1. zinc zirconium sulfide (Zn₃ZrS₅) [P6₃/mmc]: ML-r²SCAN+rVV10 E_form -1.0 eV atom⁻¹
2. cesium sodium gadolinium fluoride (Cs₂NaGdF₆) [Fm3̄m]: ML-hybrid DFT (HSE06) predicted E_gap 8.9 eV
3. Cu(001) on top of VN(001): ML-r²SCAN+rVV10 (remark: this method failed a lab check) reversible work per unit area to separate the interface into two free surfaces 1.9 J m-2
4. Cu2MoS4 [P-42m], at 300 K: ML-r²SCAN+rVV10 κ_L (isotopically pure) 8 W/m-K
5. yttrium rhodium molybdenum oxide (YRhMo₃O₁₂) [R3̄], (011̄2) slab: ML-DFT (r2SCAN) ionisation energy 7.2 eV
6. CrAu2Pt3 [Cmmm]: ML-DFT (r2SCAN) plasma energy ħω_p 4.0 eV
7. La2ZrTa3Ge4 [P3m1]: ML-DFT (r2SCAN) plasma energy ħω_p 2.8 eV
8. intermetallic Zr₃Mn₂RhGa₃ [P6̄2m]: ML-DFT (r2SCAN) E_form -0.6 eV atom⁻¹
9. potassium nickel fluoride (K₄NiF₆) [R3̄c]: ML-r²SCAN+U hole mass 47 m0
10. NbPd₃(001) on BiFeO₃(112̄0): ML-r²SCAN+rVV10 with HSE06 band edges (remark: this method failed a lab check) Schottky barrier to the conduction band 1.1 eV
11. KNaCu2Se2 [P-3m1]: ML-hybrid DFT (HSE06) E_form -0.8 eV atom⁻¹
12. CaHBr(001) grown on PbS(100): ML-r²SCAN+rVV10 with HSE06 band edges E_v(film) - E_v(substrate) -3.0 eV